Estimated by a model fitted to DFT

| formula | space group | case | functional | E_b (Cu_Hf′′ + Y_Hf′ -> (Cu_Hf–Y_Hf)′′′, positive = bound) [eV] |
|---|---|---|---|---|
| monoclinic HfO2 | P21/c | Cu on Hf's site next to Y on Hf's site | ML-predicted hybrid DFT (HSE06) | -0.11 |